Machine-learning estimates for possibly hypothetical materials.

Task: estimate the ML-r2SCAN+U result for monoclinic Al1 Cr1 O6 Sm2 (No. 14).
Answer: hole effective mass mh* 4 mₑ

Q: What does ML-r2SCAN+rVV10 give for BiAs2SeCl7 (C2/c)?
A: The hole effective mass mh* is 3.1 mₑ.